Formula	Space group	Case	Method	Remark	Result
Y₂HfPt₄Ga₃	#115	-	ML-DFT (r2SCAN)	-	formation energy from the elements -1.07 eV/atom
LaNiAlGe₂	#119	-	ML-DFT (r2SCAN)	-	predicted band-gap energy 0.00 eV
Ca2P2S6	P21/c	(10-1) surface, from the bulk band edges	ML-hybrid DFT (HSE06)	-	ionization potential (IP) 6.71 eV
ZrN₂O₅	#2	-	ML-r²SCAN, quasi-harmonic to first order	-	r²SCAN orientation-averaged coefficient of linear thermal expansion at 300 K 17.1 ×10⁻⁶ K⁻¹
a-S₀.₅₂Ge₀.₃₆Si₀.₁₂	-	-	ML-r²SCAN+D3	a learned potential made the glass	ΔE_form -0.30 eV/atom
a-La₀.₆Mg₀.₂₈Bi₀.₁₂O₁.₃₆	-	-	ML-DFT (r2SCAN)	a learned potential made the glass	ε_s 23.1
Y₂P₂Os₄Br₁₆N	#164	-	ML-r²SCAN+rVV10	-	hole mass 6.5 m0
Ti3Pt5 on AlGaN2(10-10)	-	-	ML-DFT (r2SCAN)	-	interfacial energy γ 1.12 J/m2